Learned estimates of DFT results (not first-principles results)

compound	space group	case	functional	remark	result
melt-quenched amorphous (TiO<sub>2</sub>)<sub>0.857</sub>(Ta<sub>2</sub>O<sub>5</sub>)<sub>0.055</sub>(Nb<sub>2</sub>O<sub>5</sub>)<sub>0.044</sub>(SiO<sub>2</sub>)<sub>0.044</sub>	-	-	ML-DFT (r2SCAN)	a learned potential made the glass	static dielectric constant 27.5
KSb₀.₅Nb₀.₅O₃/Ca₀.₅Sr₀.₅HfO₃ interface, pseudomorphic on PbTiO₃(001)	-	-	an ML model of a dielectric-dependent hybrid + SOC	this method failed a lab check	electron barrier from the first layer into the second 1.84 eV
CoAl4O7	Cmcm	at 300 K	ML-r2SCAN+U	-	isotopically pure lattice thermal conductivity 15.1 W/(m K)
amorphous As47Si29Te24	-	-	ML-r2SCAN with HSE06's shift	a learned potential made the glass; this method failed a lab check	predicted Tauc gap 1.00 eV
beta-O₄SnW	-	-	ML-DFT (r2SCAN)	without LO-TO splitting	top optical phonon 986 cm-1
K₄S₄Sn	P-42₁c	-	ML-r2SCAN+rVV10	-	energy of formation -1.24 eV/atom
B₂HfPt	Cmcm	-	ML-DFT (r2SCAN)	-	plasma frequency 4.40 eV
non-crystalline S-Se-Ga-Si (35 at.% Se, 14 at.% Ga and 11 at.% Si, balance S)	-	-	ML-r2SCAN+rVV10	a learned potential made the glass	density 3.21 g/cm³
AlHf electrode on amorphous HfSiO₄	-	-	ML-DFT (r2SCAN)	a learned potential made the glass; this method failed a lab check	effective work function 3.93 eV
amorphous Al₀.₉Sc₀.₁O₁.₅ on top of monolayer MoTe₂	-	-	ML-r2SCAN with hybrid band edges	a learned potential made the glass; this method failed a lab check	electron barrier 1.66 eV
HfS₂ (0001) deposited on Bi₂Se₃ (0001)	-	-	ML-r2SCAN+rVV10 with HSE06 band edges	-	valence offset (film less substrate) -0.96 eV
Hf₃W electrode on amorphous HfSiO₄	-	-	ML-DFT (r2SCAN)	a learned potential made the glass	unrelaxed work of separation 2.94 J/m²
Cu₂NaSe₄Ta	R3	-	ML-DD-r2SCANH with spin-orbit coupling	-	predicted band gap 2.98 eV
Cu₁₂Mg₂SeTh₂Zn	P4/mmm	-	ML-DFT (r2SCAN)	-	bulk modulus 109 GPa
GaSnTa	P4/nmm	-	ML-DFT (r2SCAN)	-	bulk modulus 120 GPa
LuSi on InGaAs2(001)	-	-	ML-DFT (r2SCAN)	-	interface energy -0.28 J/m²